Approximate values from a learned model for real and hypothetical materials (not simulated directly):

When a nickel monovacancy in BiNiO2Cl in Cmcm is calculated with ML-HSE06 (remark: further charges may be stable), the acceptor ionization energy (0/-1) is 0.9 eV.

We ran ML-r2SCAN+rVV10 on cubic Mo3Si(110) covered by monoclinic MoO2(10-1) (remark: this method failed a lab check) and found that its work of separation is 3.2 J/m2.

We ran ML-r²SCAN on ordered In1.5Ga0.5F3 in I4_1/amd and found that its conduction-band effective mass is 0.6 m_e.

When a film of Bi(0001) on ZrO2(210) (polar orthorhombic hafnia structure) is calculated with ML-r2SCAN+rVV10 (remark: this method failed a lab check), the work of separation is 0.5 J/m2.

We ran ML-HSE06 + SOC on an In0.3125Al0.5Ga0.1875N/AlxGa1−xN (x = 0.5625) heterostructure, strained to ZnO (10−10) (remark: this method failed a lab check) and found that its valence-band edge of In0.3125Al0.5Ga0.1875N above that of Al0.5625Ga0.4375N is 0.2 eV.

When CuP2AsF6 in P-1 is calculated with ML-r²SCAN, the ion-clamped dielectric constant (r²SCAN) is 3.0.

When C11H19NO8 in P21 is calculated with ML-r²SCAN, the εs is 4.0.

We ran ML-r2SCAN+rVV10 with HSE06 band edges on a film of Na(110) on MgF2(101) (rutile type) and found that its n-type Schottky barrier is 1.6 eV.